Estimates, from a fitted model

Each compound, then its ML-estimated C_11 [gigapascals]
BaDyCoCuO5: 250
Rb2PtBr6: 20
Pt0.95Cs0.05: 300
Cr1.97Mn0.03Al: 290
Al0.8Fe0.088W0.792Yb6.32: 52
NaZnFeF6: 100
Nb0.7Mo0.3: 300
HoI1.5Cl1.5: 39
Ge0.94Pb0.06I4 [Pa-3]: 18
BaSr4Br8O7: 60
Pd0.75Be0.25O: 290
Ru0.98Hf0.02S1.9 [Pa-3]: 410
EuTi0.93Nb0.07O3: 310
Cs2SeBr6: 19
GdZn2GaGe: 140
MoC: 618
CaIF: 66
K0.85Li0.15F: 66
MnAsRu2: 330
CaRu4Sb12: 170
Tl3Te3As: 27
K2SBr6 [Fm-3m]: 23
GaAs0.2V0.8O4: 130